ML-HSE06 + spin-orbit coupling gives the interface of CdSSe (Se content 43.75%) with In0.625Ga0.375As0.4375P0.5625 on a (001) GaP0.0625Sb0.9375 substrate (remark: this method failed a lab check) a conduction band offset of In0.625Ga0.375As0.4375P0.5625 with respect to CdS0.5625Se0.4375 of 0.0 eV. ML-HSE06 + spin-orbit coupling predicts that the interface of SiGe (Ge content 25%) with SiGe (Ge content 34.375%) on a (001) Si substrate (remark: this method failed a lab check) has a conduction band offset of Si0.65625Ge0.34375 with respect to Si0.75Ge0.25 of 0.0 eV. ML-HSE06 + spin-orbit coupling gives the interface of GaSb with AlGaSb (Al content 12.5%) on a (001) GaAs substrate (remark: this method failed a lab check) a conduction band offset of Al0.125Ga0.875Sb with respect to GaSb of 0.0 eV. ML-HSE06 + spin-orbit coupling predicts that In0.0625Al0.9375As0.25Sb0.75/Hg0.25Mg0.75Se on GaSb(001) (remark: this method failed a lab check) has a conduction band offset of Hg0.25Mg0.75Se with respect to In0.0625Al0.9375As0.25Sb0.75 of -0.8 eV. ML-HSE06 + spin-orbit coupling gives the interface of InAs with CdSSe (Se content 18.75%) on a (110) GaSb substrate (remark: this method failed a lab check) a conduction band offset of CdS0.8125Se0.1875 with respect to InAs of 0.3 eV. ML-HSE06 + spin-orbit coupling gives Si0.03125Ge0.96875/Si0.46875Ge0.53125 on Ge(110) (remark: this method failed a lab check) a conduction band offset of Si0.46875Ge0.53125 with respect to Si0.03125Ge0.96875 of -0.1 eV. ML-HSE06 + spin-orbit coupling predicts that CdTe/Hg0.375Cd0.625S0.6875Te0.3125 on CdS0.5625Te0.4375(110) (remark: this method failed a lab check) has a conduction band offset of Hg0.375Cd0.625S0.6875Te0.3125 with respect to CdTe of -1.0 eV. ML-HSE06 + spin-orbit coupling gives GaAs0.75P0.25/GaAs0.5625P0.4375 on Ge(110) (remark: this method failed a lab check) a conduction band offset of GaAs0.5625P0.4375 with respect to GaAs0.75P0.25 of 0.1 eV.